ML-r2SCAN shifted to the HSE06 gap predicts that Li2BaPa2O7 (lithium barium protactinium oxide) (I4/mmm, no. 139) has a limiting efficiency of a 0.5-micrometre-thick solar cell based on the direct absorption spectrum of 0.0 %.
ML-r2SCAN+rVV10 shifted to the HSE06 gap predicts that AlInHC2Cl11 (P-1, no. 2) has a limiting efficiency of a 0.5-micrometre-thick solar cell based on the direct absorption spectrum of 0.0 %.
ML-r2SCAN shifted to the HSE06 gap predicts that Sr3USc2P6 (strontium uranium scandium phosphide) (C2/m, no. 12) has a limiting efficiency of a 0.5-micrometre-thick solar cell based on the direct absorption spectrum of 26.5 %.
ML-r2SCAN+rVV10 shifted to the HSE06 gap gives SiAuSeF13 (P-1, no. 2) a limiting efficiency of a 0.5-micrometre-thick solar cell based on the direct absorption spectrum of 0.2 %.
ML-r2SCAN+rVV10 shifted to the HSE06 gap gives InYCuTe2S (Cmcm, no. 63) a limiting efficiency of a 0.5-micrometre-thick solar cell based on the direct absorption spectrum of 17.5 %.
ML-r2SCAN+U+rVV10 shifted to the HSE06 gap predicts that TlGeVBr6 (P312, no. 149) has a limiting efficiency of a 0.5-micrometre-thick solar cell based on the direct absorption spectrum of 25.1 %.
ML-r2SCAN shifted to the HSE06 gap predicts that KCaBiF6 (potassium calcium bismuth fluoride) (P-6, no. 174) has a limiting efficiency of a 0.5-micrometre-thick solar cell based on the direct absorption spectrum of 0.0 %.
ML-r2SCAN shifted to the HSE06 gap with spin–orbit coupling gives K4SrU3O12 (potassium strontium uranium oxide) (Im-3m, no. 229) a limiting efficiency of a 0.5-micrometre-thick solar cell based on the direct absorption spectrum of 0.4 %.
ML-r2SCAN+U shifted to the HSE06 gap predicts that MgNiVO4 (magnesium nickel vanadium oxide) (Fmmm, no. 69) has a limiting efficiency of a 0.5-micrometre-thick solar cell based on the direct absorption spectrum of 3.8 %.
ML-r2SCAN+rVV10 shifted to the HSE06 gap gives (NH4)2PuCl6 (Imma, no. 74) a limiting efficiency of a 0.5-micrometre-thick solar cell based on the direct absorption spectrum of 4.7 %.
ML-r2SCAN shifted to the HSE06 gap predicts that CaZnO2 (calcium zinc oxide) (P4/mmm, no. 123) has a limiting efficiency of a 0.5-micrometre-thick solar cell based on the direct absorption spectrum of 0.7 %.
ML-r2SCAN shifted to the HSE06 gap with spin–orbit coupling gives PGa2LaCl6 (R3, no. 146) a limiting efficiency of a 0.5-micrometre-thick solar cell based on the direct absorption spectrum of 0.5 %.
ML-r2SCAN shifted to the HSE06 gap gives Ca2SeS (P63/mmc) a limiting efficiency of a 0.5-micrometre-thick solar cell based on the direct absorption spectrum of 0.1 %.
ML-r2SCAN+rVV10 shifted to the HSE06 gap predicts that AgMg2InTe4 (silver magnesium indium telluride) (I-42m, no. 121) has a limiting efficiency of a 0.5-micrometre-thick solar cell based on the direct absorption spectrum of 19.6 %.
ML-r2SCAN shifted to the HSE06 gap predicts that Ba2B2CuZnF14 (C2/c, no. 15) has a limiting efficiency of a 0.5-micrometre-thick solar cell based on the direct absorption spectrum of 0.2 %.
ML-r2SCAN+rVV10 shifted to the HSE06 gap gives LiCaYMg3N4 (Pc, no. 7) a limiting efficiency of a 0.5-micrometre-thick solar cell based on the direct absorption spectrum of 2.5 %.
ML-r2SCAN+rVV10 shifted to the HSE06 gap gives Rb2PbCeSe4 (rubidium lead cerium selenide) (P2/m, no. 10) a limiting efficiency of a 0.5-micrometre-thick solar cell based on the direct absorption spectrum of 21.6 %.
ML-r2SCAN shifted to the HSE06 gap gives NaDyO2 (sodium dysprosium oxide) (C2/c, no. 15) a limiting efficiency of a 0.5-micrometre-thick solar cell based on the direct absorption spectrum of 0.0 %.
ML-r2SCAN shifted to the HSE06 gap predicts that M'-type DyTaO4 has a limiting efficiency of a 0.5-micrometre-thick solar cell based on the direct absorption spectrum of 0.0 %.
ML-r2SCAN shifted to the HSE06 gap with spin–orbit coupling predicts that Ca4BiPo2I (I4/mmm, no. 139) has a limiting efficiency of a 0.5-micrometre-thick solar cell based on the direct absorption spectrum of 25.9 %.
ML-r2SCAN+rVV10 shifted to the HSE06 gap predicts that Cs4K6P10Pd5 (P42/m) has a limiting efficiency of a 0.5-micrometre-thick solar cell based on the direct absorption spectrum of 21.6 %.
ML-r2SCAN shifted to the HSE06 gap gives Mg7ZnSb4N12 (P2_1/c, no. 14) a limiting efficiency of a 0.5-micrometre-thick solar cell based on the direct absorption spectrum of 11.8 %.
ML-r2SCAN shifted to the HSE06 gap gives LaAgPoO (P4/nmm, no. 129) a limiting efficiency of a 0.5-micrometre-thick solar cell based on the direct absorption spectrum of 26.7 %.
ML-r2SCAN shifted to the HSE06 gap predicts that KNaTiF6 (P312) has a limiting efficiency of a 0.5-micrometre-thick solar cell based on the direct absorption spectrum of 0.0 %.